Calculated results with some random noise added

{"compound": "monoclinic HfO2", "space_group": "P21/c", "system": "F-on-O substitution adjacent to the H interstitial", "method": "approximate HSE06", "pair binding energy (F_O(-1) + H_i(-1) → F_O–H_i(-2)) [eV]": 0.24}
{"compound": "m-ZrO2", "system": "Al on Zr's site next to Ta on Zr's site", "method": "approximate HSE06", "binding energy (positive if they attract) (between neutral defects) [eV]": 4.1}
{"compound": "4H-SiC", "system": "nearest-neighbour configuration of one As atom in place of a host Si atom and one Sc atom in place of a host Si atom", "method": "approximate HSE06", "pair binding energy (As_Si(+1) + Sc_Si(-1) → As_Si–Sc_Si(0)) [eV]": 0.44}
{"compound": "HfZrO4", "space_group": "Pc", "system": "F on the O sublattice adjacent to a single Sc atom replacing Hf, an ordered alloy", "method": "approximate HSE06", "stabilization energy of the pair in F_O(+1) + Sc_Hf(-1) → F_O–Sc_Hf(0) [eV]": 0.67}
{"compound": "zinc-blende GaP", "system": "N at a P site paired with S replacing a P atom", "method": "approximate HSE06", "defect-pair binding energy for N_P(0) + S_P(+1) → N_P–S_P(+1) [eV]": -0.12}
{"compound": "wurtzite GaN", "system": "complex of Be on the Ga site and Mn in place of one Ga atom", "method": "approximate HSE06", "binding energy (positive if they attract) (Fermi level at the valence band's top) [eV]": 0.39}
{"compound": "zinc-blende CdTe", "system": "Cl-on-Te substitution paired with an empty Cd lattice site at nearest-neighbour distance", "method": "approximate HSE06", "binding energy for Cl_Te(+1) + v_Cd(-2) → Cl_Te–v_Cd(-1) [eV]": 1.18}
{"compound": "bulk 2H-WSe2", "system": "vacancy on the tungsten site paired with a missing tungsten atom", "method": "approximate HSE06", "remark": "v_W–v_W(-3) may not be converged", "complex binding energy with E_F at the conduction band's bottom [eV]": 0.99}
{"compound": "germanium", "system": "Si in place of one Ge atom beside Al on the Ge site", "method": "approximate HSE06", "energy released by the reaction Al_Ge(-1) + Si_Ge(0) → Al_Ge–Si_Ge(-1) [eV]": -0.14}
{"compound": "β-Ga2O3", "system": "single Mg atom replacing Ga and S occupying one O site side by side", "method": "approximate HSE06", "binding energy (positive if they attract) (Fermi level at the conduction band's bottom) [eV]": -0.17}
{"compound": "HfSiO4", "space_group": "I41/amd", "system": "nearest-neighbour pair of the F-on-O substitution and F on the O sublattice", "method": "approximate HSE06", "binding energy (positive if they attract) (F_O(+1) + F_O(+1) → F_O–F_O(+2)) [eV]": -0.14}
{"compound": "bixbyite In2O3", "system": "nearest-neighbor pair of a H atom at an interstitial site and a vacant O site", "method": "approximate HSE06", "charge-conserving binding energy for v_O(+2) + H_i(+1) → v_O–H_i(+3) [eV]": -0.2}
{"compound": "rutile GeO2", "system": "single As atom replacing Ge and Al at a site normally held by Ge on neighbouring sites", "method": "approximate HSE06", "binding energy (positive if they attract) (between neutral defects) [eV]": 3.17}
{"compound": "C", "space_group": "Fd-3m", "system": "As on the C sublattice in the first coordination shell of the S-on-C substitution", "method": "approximate HSE06", "remark": "As_C–S_C(+3) may not be converged", "pair binding energy at total charge +3 [eV]": -3.17}
{"compound": "SiGe, ordered as zinc blende (the real alloy is random)", "system": "B_Si-O_i complex", "method": "approximate HSE06", "remark": "B_Si(-1) can rearrange into a lower defect", "neutral binding energy [eV]": 0.11}
{"compound": "c-Si", "system": "As on Si's site next to a vacancy of Si", "method": "approximate HSE06", "binding energy for all-neutral constituents [eV]": 1.12}
{"compound": "litharge-type SnO", "system": "Ga_Sn-V_Sn pair", "method": "approximate HSE06", "binding energy with the Fermi level at mid-gap [eV]": 0.91}
{"compound": "cassiterite (SnO2)", "system": "interstitial H next to interstitial H", "method": "approximate HSE06", "binding energy evaluated at mid-gap [eV]": -0.24}
{"compound": "wurtzite ZnO", "system": "S on O's site next to Sn on Zn's site", "method": "approximate HSE06", "fixed-charge binding energy (q = +2) [eV]": 0.28}
{"compound": "crystalline InGaZnO4, with Ga and Zn ordered in rows", "system": "nitrogen at an oxygen site next to zinc on the gallium site", "method": "approximate HSE06", "binding energy in the neutral charge state [eV]": 0.35}
{"compound": "zinc-blende GaAs", "system": "Sn substituting for Ga directly beside N occupying one As site", "method": "approximate HSE06", "binding energy (attraction positive) for N_As(0) + Sn_Ga(+1) + e⁻ → N_As–Sn_Ga(0) [eV]": 0.02}
{"compound": "beta-Si3N4", "system": "O_i-O_i pair", "method": "approximate HSE06", "remark": "O_i–O_i can rearrange into a lower defect", "defect-pair binding energy for O_i(0) + O_i(0) → O_i–O_i(0) [eV]": 1.33}
{"compound": "tetragonal SrTiO3", "system": "V_O-V_Ti complex", "method": "approximate HSE06", "remark": "sensitive to the host's soft mode; the perfect host can distort, which the reference lacks; v_Ti can rearrange into a lower defect", "binding energy (positive if they attract) (v_O(+2) + v_Ti(-4) → v_O–v_Ti(-2)) [eV]": 1.29}
{"compound": "orthorhombic Si2N2O", "system": "one B atom in place of a host Si atom and a single O atom replacing N on neighbouring sites", "method": "approximate HSE06", "defect-pair binding energy for B_Si(0) + O_N(+1) → B_Si–O_N(+1) [eV]": 1.06}
{"compound": "hexagonal La2O3", "system": "Sr replacing a La atom beside a F atom occupying an O site", "method": "approximate HSE06", "charge-conserving binding energy for F_O(+1) + Sr_La(0) → F_O–Sr_La(+1) [eV]": 0.35}
{"compound": "bulk 2H-WS2", "system": "complex of a V_W vacancy and a W vacancy", "method": "approximate HSE06", "remark": "v_W–v_W(-3) may not be converged; v_W(-3) may not be converged", "binding energy (positive if they attract) (Fermi level at the conduction band's bottom) [eV]": 0.65}
{"compound": "alpha-quartz SiO2", "space_group": "P3221", "system": "nearest-neighbour pair of the B_Si substitutional defect and an extra Cu atom between lattice sites", "method": "approximate HSE06", "binding energy (positive if they attract) (B_Si(0) + Cu_i(+1) → B_Si–Cu_i(+1)) [eV]": 2.8}
{"compound": "wurtzite AlN", "system": "C at a site normally held by N as a nearest neighbour of the Ga-on-Al substitution", "method": "approximate HSE06", "binding energy (Fermi level at mid-gap) [eV]": -0.18}
{"compound": "zircon-type ZrSiO4", "system": "Y occupying one Zr site paired with a single P atom replacing Si at nearest-neighbour distance", "method": "approximate HSE06", "binding energy (positive if they attract) (P_Si(-1) + Y_Zr(-1) → P_Si–Y_Zr(-2)) [eV]": 0.18}
{"compound": "zinc-blende ZnSe", "system": "Al substituting for Zn paired with substitutional Al on the Zn site at nearest-neighbour distance", "method": "approximate HSE06", "binding energy, neutral complex from neutral partners [eV]": -0.72}